Estimates, from a fitted model

# ML-estimated formation enthalpy [eV/atom]; ML-estimated bulk modulus [gigapascals]
TbBSe₃ -1.2 57
HfGeH4O6 -2.0 73
EuMgCl₂Br₃ -2.1 20.7
cubic Gd₆Cu₂₃ (Fm-3m, #225) -0.16 98
GeH₄S₂O₁₀ -1.4 33.3